Machine-learning estimates, not calculations

ML-predicted r2SCAN+rVV10 gives P4/nmm TmOI(001) on I-4 ZnAl2Se4(100) a work of interfacial separation of 0.2 J/m².

ML-predicted r2SCAN+rVV10 predicts that Pm-3m YZn(100) on R-3m UO2F2(0001) (remark: this method failed a lab check: work of separation) has a work of interfacial separation of 2.5 J/m².

ML-predicted r2SCAN+rVV10 predicts that hexagonal LaSeF (10-10) covered by cubic RbH (100) has a work of interfacial separation of 0.5 J/m².

ML-predicted r2SCAN+rVV10 predicts that orthorhombic ZnSiN₂ (010) covered by scheelite-type CaWO₄ (001) has a work of interfacial separation of 2.3 J/m².

ML-predicted r2SCAN+rVV10 predicts that orthorhombic Sb₂S₃ (100) covered by orthorhombic Ru₅Si₃ (110) (remark: this method failed a lab check: work of separation) has a work of interfacial separation of 1.9 J/m².

ML-predicted r2SCAN+rVV10 predicts that P63/mmc CuS(0001) on F-43m BN(111)A (remark: this method failed a lab check: work of separation) has a work of interfacial separation of 1.2 J/m².

ML-predicted r2SCAN+rVV10 gives P63/mmc Os(0001) on P-3m1 SrMg2Sb2(10-11) (remark: this method failed a lab check: work of separation) a work of interfacial separation of 1.6 J/m².

ML-predicted r2SCAN+rVV10 predicts that cubic AlAs (110) covered by cubic GeTe (110) has a work of interfacial separation of 0.9 J/m².